Estimates, from a fitted model

Each compound, then its ML-estimated lattice constant c [Å]
Mn8Bi4H2O (I4/mmm) 9.40
ZnNiGe (P6_3/mmc) 6.19
LaCdBi2 (I4/mmm) 11.48
Cs4Ge2Au7 (R-3m) 19.54
K3MoO3F3 (R3) 14.64
Mg41W8 (R-3) 7.85
YAu3I12 (R-3c) 15.15
GdVRuO (P4/nmm) 8.13
HoSiNi (P6/mmm) 4.953
AlZnAsSe (R3m) 19.04
Sr2Mn2ZnP2O2 (I4/mmm) 19.96
Mn9Co31 (P4/m) 3.855
MnSn2O4 (P-42_1c) 9.45
Rh5Si3 (I4/mcm) 5.83
molybdenum tetraiodide (I4/mmm) 12.88
Al4Br7 (R-3m) 16.08